Estimates for ideal, clean interfaces

* BaBiO3(10-1) [C2/m] grown on ZnGa2O4(110) [Fd-3m]: ML-predicted r²SCAN+rVV10 work of interfacial separation 1.7 J/m^2
* delafossite-type PdCoO2(01−11) with a Pb(111) overlayer: ML-predicted r²SCAN+rVV10 (remark: this method has passed no lab check, and failed one on pairs that react) work of separation (WoS) 1.7 J/m^2
* MgSc2S4(110) [Fd-3m] grown on LaAlO3(11-20) [R-3c]: ML-predicted r²SCAN+rVV10 work of interfacial separation 1.5 J/m^2
* PdTe2(0001) [P-3m1] grown on MoO3(100) [Pnma]: ML-predicted r²SCAN+rVV10 (remark: this method failed a lab check: work of separation) work of interfacial separation 0.3 J/m^2